Estimates, from a fitted model

For each compound: ML-estimated volume per atom [Å³ per atom]; ML-estimated enthalpy of formation from the elements [eV per atom]; ML-estimated incompressibility [GPa]; ML-estimated tensile modulus [gigapascals]; ML-estimated shear modulus [gigapascals]
Ti0.98V0.02Se2: 21.7 -1.2 38 54 22.4
Ga1 Re1 Sn1: 16.98 -0.06 150 240 101
Ag2 Hg3 S4: 22.6 -0.21 33 35 13.0
Cu2 K3 O4: 17.02 -1.2 43 46 17.1
SbI0.8Cl0.2F8: 16.20 -1.9 14 21 8.1
Ag4 Cs2 N12 O24 Pt3: 14.51 -0.35 29 33 12.2
K1 La1 O12 V4: 14.62 -2.7 59 61 23.4
Li1 Mo1 O6 Sm2: 12.04 -3.0 120 140 57